Machine-learning estimates, not calculations

Crystal & Functional & Remark & Work of separation W_sep [J m⁻²] \\
\hline
hexagonal Ti (0001) grown on tetragonal PdHg (110) & ML-r²SCAN+rVV10 & - & 3.47 \\
A15 Nb3Au (100) grown on tetragonal K2PdCl4 (001) & ML-r²SCAN+rVV10 & this method failed a lab check: work of separation & 2.13 \\